Surrogate-model predictions

{"compound": "monoclinic ZrO2", "system": "Cl-Ge pair (Cl_i–Ge_Zr)", "method": "estimated HSE06 hybrid DFT", "remark": "shallow levels aren't counted", "(−/2−) thermodynamic transition level above the valence band edge [eV]": 3.98}
{"compound": "monoclinic HfO2", "space_group": "P2_1/c, no. 14", "system": "O-In pair (O_i–In_Hf)", "method": "estimated HSE06 hybrid DFT", "complex binding energy for Fermi level at the conduction band minimum (positive means attraction) [eV]": -0.25}